Estimates, from a fitted model

# ML-estimated static dielectric constant ε(0); ML-estimated bulk modulus [GPa]; ML-estimated band-gap energy [eV]; ML-estimated average volume per atom [Å³]
Ca3MoO24P6Sr3 is 8.9, 77, 3.67, 12.97
Br3NaNi is 6.4, 19.4, 2.69, 25.7
BiCl4I is 8.6, 12.4, 2.10, 32.2
CoIn6S13Y2 is 17.3, 64, 1.47, 21.7
Br6K22O10Ti is 8.2, 23.4, 2.81, 26.6
AsCeInSb is 22.5, 63, 0.35, 27.7
Ag2BeO4Si is 8.7, 131, 3.14, 11.24
LaO6SbSr2 is 17.8, 127, 4.04, 14.91
Ba4.8Sr0.2Ta4O15 is 31.2, 122, 4.16, 14.27
Sm3Sc3WO12 is 24.0, 167, 3.64, 12.73
BaP2S8Zr is 11.7, 25.8, 2.56, 24.8
Ge3O9SnSr is 8.7, 104, 4.64, 14.20
N5Pr2PtSr is 23.8, 126, 1.11, 15.20
C0.05N0.95 is 3.18, 4.57, 7.01, 16.57
Br5O10PrSn (P2_1/c, No. 14) is 9.6, 31.1, 3.31, 18.04
In3O8 is 10.6, 121, 3.00, 12.19